Estimated by a model fitted to DFT

[ML-predicted HSE06] zinc-blende InP (F-43m), nearest-neighbor pair of an Y atom occupying an In site and a Ga atom occupying a P site: binding energy (positive if they attract) (Ga_P(+4) + Y_In(0) → Ga_P–Y_In(+4)) = 0.19 eV
[estimated HSE06] zinc-blende SiGe (F-43m), 1NN complex of an interstitial C atom with an extra Ni atom between lattice sites, an ordered alloy: binding energy (positive if they attract) (C_i(+1) + Ni_i(0) → C_i–Ni_i(+1)) = 0.68 eV